Estimates for ideal, clean interfaces

Crystal & Functional & Remark & Result \\
\hline
film of platinum digermanide (110) on holmium monosulfide (100) & ML-estimated r2SCAN+rVV10 & - & separation work 1.44 J/m2 \\
film of LaCuO$_{3}$(01-12) on Pd$_{7}$Se$_{2}$(10-1) & ML-estimated r2SCAN+rVV10 & - & separation work 2.08 J/m2 \\
Mg(0001) on YSi(111) (CrB structure) & ML-estimated r2SCAN+rVV10 & this method has passed no lab check, and failed one on pairs that react & ideal work of separation (W$_{sep}$) 1.35 J/m2 \\
film of zirconium tritelluride (001) on barium stannate (100) & ML-estimated r2SCAN+rVV10 & this method failed a lab check: work of separation & separation work 0.47 J/m2 \\
lanthanum(001) on a C40-structured tantalum disilicide (0001) substrate & ML-estimated r2SCAN+rVV10 & this method has passed no lab check, and failed one on pairs that react & ideal work of separation (W$_{sep}$) 2.82 J/m2 \\
I4/m Nb5Se4(110) on Pm-3m RuAl(110) & ML-estimated r2SCAN+rVV10 & - & separation work 2.07 J/m2 \\
film of cobalt disilicide (111) on PtSb(10-10) & ML-estimated r2SCAN+rVV10 & - & separation work 1.83 J/m2 \\
film of hafnium(0001) on LaZn(110) & ML-estimated r2SCAN+rVV10 & - & separation work 2.68 J/m2 \\
film of zirconium(10-11) on iridium(111) & ML-estimated r2SCAN+rVV10 & - & separation work 5.67 J/m2 \\
film of SrHg(100) on gold(110) & ML-estimated r2SCAN+rVV10 & - & separation work 2.61 J/m2 \\
film of tin dioxide (110) on manganese(II) fluoride (100) & ML-estimated r2SCAN+rVV10 & - & separation work 1.07 J/m2 \\
film of hexagonal molybdenum disulfide (0001) on hexagonal cadmium sulfide (0001)B & ML-estimated r2SCAN+rVV10 & - & separation work 0.36 J/m2 \\
titanium nitride (001) on a BaO-ended cubic perovskite-structured barium stannate (001) substrate & ML-estimated r2SCAN+rVV10 & this method failed a lab check: a work of adhesion's change between two substrates & ideal work of separation (W$_{sep}$) 0.9 J/m2 \\
film of barium tungstate (001) on silicon(110) & ML-estimated r2SCAN+rVV10 & - & separation work 0.98 J/m2 \\
film of InGaP$_{2}$(100) [zincblende (110)] on tin dioxide (101) & ML-estimated r2SCAN+rVV10 & - & separation work 1.21 J/m2 \\
calcium(001) on a rock salt-structured calcium oxide (001) substrate & ML-estimated r2SCAN+rVV10 & this method failed a lab check: a work of adhesion's change between two substrates & ideal work of separation (W$_{sep}$) 0.53 J/m2 \\
film of aluminum phosphide (100) on silicon(100) & ML-estimated r2SCAN+rVV10 & - & separation work 2.21 J/m2 \\
P63/mmc Nb2AlC(0001) on P3121 IrGe4(0001) & ML-estimated r2SCAN+rVV10 & - & separation work 4.24 J/m2 \\
Ni(001) on Si-ended Mo5Si3(110) (W5Si3 structure) & ML-estimated r2SCAN+rVV10 & this method has passed no lab check, and failed one on pairs that react & ideal work of separation (W$_{sep}$) 4.57 J/m2 \\
Pd(111) on Ti-ended CaTiO3(010) (orthorhombic perovskite structure) & ML-estimated r2SCAN+rVV10 & this method failed a lab check: a work of adhesion's change between two substrates & ideal work of separation (W$_{sep}$) 1.33 J/m2 \\
film of tantalum disilicide (10-11) on V$_{3}$Sn(100) & ML-estimated r2SCAN+rVV10 & - & separation work 4.05 J/m2 \\
film of BaMoO$_{3}$(100) on SrHg(110) & ML-estimated r2SCAN+rVV10 & - & separation work 1.97 J/m2 \\
film of perovskite calcium stannate (010) on CZTSe(100) & ML-estimated r2SCAN+rVV10 & - & separation work 0.58 J/m2 \\
P63/m Nb3Se4(10-10) on Pm-3m BaZrO3(110) & ML-estimated r2SCAN+rVV10 & this method failed a lab check: work of separation & separation work 1.22 J/m2 \\
titanium aluminide (101) on a C40-structured tantalum disilicide (10−11) substrate & ML-estimated r2SCAN+rVV10 & this method has passed no lab check, and failed one on pairs that react & ideal work of separation (W$_{sep}$) 3.38 J/m2 \\
film of platinum ditelluride (0001) on nickel monoboride (010) & ML-estimated r2SCAN+rVV10 & - & separation work 1.14 J/m2 \\
film of beryllium(10-11) on scandium monogermanide (010) & ML-estimated r2SCAN+rVV10 & - & separation work 2.32 J/m2 \\
I4/mcm V5Si3(101) on Pm-3m HoRh(110) & ML-estimated r2SCAN+rVV10 & - & separation work 3.4 J/m2 \\
Pnnm NiSb2(010) on Cmc21 K2Se3(010) & ML-estimated r2SCAN+rVV10 & this method failed a lab check: work of separation & separation work 0.46 J/m2 \\
film of actinium chloride (10-10) on barium disilicate (100) & ML-estimated r2SCAN+rVV10 & - & separation work 0.65 J/m2 \\
film of aluminum(111) on titanium digermanide (111) & ML-estimated r2SCAN+rVV10 & - & separation work 1.61 J/m2 \\
Pm-3m PrHg(110) on Fm-3m Au(111) & ML-estimated r2SCAN+rVV10 & - & separation work 2.42 J/m2 \\